Task: estimate the ML-r2SCAN+rVV10 result for amorphous Al54H19Zr15La12 oxide (remark: a learned potential made the glass).
Answer: E 115 GPa